These calculated values have been blurred a little, so none is exact.

For reference, the approximate r²SCAN ΔE_seg per defect for a Σ17(223) grain boundary in Cu with Si in hole 1 and Si in hole 2 is -0.5 eV.
The approximate LDA (Quantum ESPRESSO, on a learned potential's structure) value of the ΔE_seg per defect for a (10-11) grain boundary in Ru with B at interstitial sites 1 and 3 is about -1.60 eV.
This section concerns the Ru (20-23) GB with O at interstitial sites 1 and 3 as well as the large-volume substitutional site, whose ΔE_seg per defect in approximate LDA (VASP, on a learned potential's structure, mesh ang: 40) is about -1.62 eV.
Within approximate r²SCAN, the ΔE_seg per defect for a (10-12) GB in Ru (configuration 2) with one C atom at interstitial site 3 and another replacing Ru at the expanded site comes to -0.1 eV.
For the Mo Σ5(310) GB with two O interstitials (sites 1 and 2), the ΔE_seg per defect expected from approximate r2SCAN (Ansatz, relaxing) is -2.07 eV.
The ΔE_seg per defect obtained with approximate HSE06 (Ansatz, on a learned potential's structure, coarse mesh) for a Σ11(113) CSL boundary in Rh with N occupying interstice 1 in a 2-fold enlarged cell is -0.38 eV.
The approximate r2SCAN (Ansatz, relaxing) number for the ΔE_seg per defect of a Σ = 5 (310) molybdenum grain boundary with phosphorus segregated to the tight substitutional site is -2.6 eV.
Within the approximate r²SCAN approximation, the ΔE_seg per defect for a (10-11) grain boundary in Ru with Cl for its tight atom takes the value -2.00 eV.
With the approximate r²SCAN functional, the ΔE_seg per defect for a Σ11(113) grain boundary in Cu with O in hole 1 and O in hole 2, in a 2-fold cell works out to about -1.0 eV.
For a Σ9(221) grain boundary in Rh with H in hole 1 and S in hole 3 and H for its roomy atom and P for its tight atom, approximate r2SCAN (VASP, on a learned potential's structure, cutoff ev: 450, mesh ang: 32, semicore: True) gives the ΔE_seg per defect as -0.42 eV.
The approximate r²SCAN result for the ΔE_seg per defect of a Σ9(114) grain boundary in Mo with S in hole 1, in a 2-fold cell is -2.31 eV.
We consider a Σ = 5 (210) copper grain boundary with sulfur segregated to the tight substitutional site, for which the approximate r²SCAN ΔE_seg per defect is -1.35 eV.
Within the approximate HSE06 (Ansatz, on a learned potential's structure, coarse mesh) approximation, the ΔE_seg per defect for the W Σ9(114) GB + O (interstitial, site 1) takes the value -2.06 eV.
With the approximate r²SCAN functional, the ΔE_seg per defect for a Σ19(331) iridium grain boundary containing an interstitial oxygen impurity at site 1 works out to about -1.6 eV.
The predicted ΔE_seg per defect for a Σ5(310) grain boundary in W with C in hole 1, using approximate r2SCAN (Ansatz, on a learned potential's structure, mesh ang: 24), is about -2.34 eV.
Q: What is the approximate r2SCAN (VASP) ΔE_seg per defect for Co Σ27(115) with H_i at sites 1 and 3 and P_Co at the tight GB site? A: about 0.11 eV.
For the ΔE_seg per defect for a Σ5(210) Cu grain boundary with O at interstitial sites 1 and 2 (2-fold supercell), the approximate r2SCAN (VASP, on a learned potential's structure, mesh ang: 24) value is -1.14 eV.
